Surrogate-model predictions

{"formula": "rhombohedral perovskite LaAlO3", "case": "Hf on Al's site next to interstitial Na", "xc": "ML-estimated HSE06", "Fermi-level-dependent binding energy at the conduction band's bottom [eV]": -0.05}